Estimates, from a fitted model

Does anyone have the ML-estimated bulk modulus of CrCoMgGa handy?
It's 77 GPa.

Does anyone have the ML-estimated bulk modulus of KNi2As2 (I4/mmm, no. 139) handy?
It's 34.2 GPa.

Does anyone have the ML-estimated bulk modulus of Pd2Mo3S (P4132) handy?
It's 249 GPa.

Does anyone have the ML-estimated bulk modulus of CaFePF handy?
It's 83 GPa.

Does anyone have the ML-estimated bulk modulus of CCo2Si2Ca2 handy?
It's 82 GPa.

Does anyone have the ML-estimated bulk modulus of Ru3Bi handy?
It's 274 GPa.

Does anyone have the ML-estimated bulk modulus of Na2ReO4 handy?
It's 31.5 GPa.